ML estimates (not first-principles results)

[ML-r2SCAN+SOC] Tl2CuHgBr6 (C2/m): linear-in-k valence-band spin-splitting parameter = 0.000 eV Å